Ir(001) on LiYF4(112) (scheelite structure) was studied in ML-r²SCAN+rVV10 with HSE06 band edges, where its n-type Schottky barrier equals 4.86 eV.
rock salt-type LiF(110) covered by CuZn(110) was studied in ML-r²SCAN+rVV10 with HSE06 band edges, where its n-type Schottky barrier equals 5.93 eV.